Machine-learning estimates, not calculations

4H-carborundum (P63mc), interstitial Fe atom adjacent to N at the C position / ML-predicted HSE06 (remark: shallow levels aren't counted) / (+2/+1) charge transition level below the CBM 1.73 eV
InGaAs2 (P-4m2), Si migration by the interstitial mechanism, ordered zinc-blende, charge 0 / ML-estimated HSE06 / migration barrier 0.65 eV
bixbyite In2O3 (Ia-3), Ge on In's site next to interstitial C / ML-HSE06 / pairing energy (positive if bound) for Ge_In⁺¹ + C_i⁺² -> (Ge_In–C_i)⁺³ 0.24 eV
zinc-blende GaAs (F-43m), Se on As's site next to a vacancy of Ga / estimated HSE06 (remark: shallow levels aren't counted) / (−1/−2) charge transition level below the CBM 0.9 eV